Values estimated by a neural network:

Compound, Space group, Functional, Phonon band center [cm-1]
RbSb, P2_12_12_1, ML-r2SCAN+rVV10, 80
MgGaAlSi10O24, P1, ML-r2SCAN meta-GGA, 541